| formula | space group | system | theory | energy cost of swapping two nearby atoms [eV] |
|---|---|---|---|---|
| orthorhombic GaScO3 | Pnma, no. 62 | Ga–Sc exchange defect, charge: 0 | ML-r²SCAN | 1.1 |
| monoclinic Ni3PdSi4 | P21/m, no. 11 | Ni–Pd exchange defect, charge: 0 | ML-r²SCAN | 0.0 |
| NiC | R-3m | C and Ni on each other's sites, charge: 0 | ML-r²SCAN | 3.9 |
| tetragonal AgZn2BTe4 | I-42m, no. 121 | B–Zn exchange defect, charge: 0 | ML-r²SCAN+rVV10 | 1.6 |
| cubic dizinc titanate (Zn2TiO4) | Fd-3m, no. 227 | Zn–Ti exchange defect, charge: 0 | ML-r²SCAN | 1.6 |
| cubic aluminium nitride (AlN) | F-43m, no. 216 | Al–N exchange defect, charge: 0 | ML-r²SCAN | 14.4 |
| cubic trititanium aluminide (Ti3Al) | Pm-3m, no. 221 | Ti–Al exchange defect, charge: 0 | ML-r²SCAN | 1.5 |
| Nb3VTe6 | P6322 | Nb and V on each other's sites, charge: 0 | ML-r²SCAN | 1.1 |
| hexagonal InW3Se3 | P63/m, no. 176 | In–W exchange defect, charge: 0 | ML-r²SCAN+rVV10 | 5.2 |
| La5Ta7NiIr3N6 | R3 | Ir and Ni on each other's sites, charge: 0 | ML-r²SCAN | 0.0 |
| monoclinic BaIn2O4 | P21/c, no. 14 | Ba–In exchange defect, charge: 0 | ML-r²SCAN | 1.6 |
| orthorhombic Si5As3P2 | Pmn21, no. 31 | As–Si exchange defect, charge: 0 | ML-r²SCAN+rVV10 | 0.9 |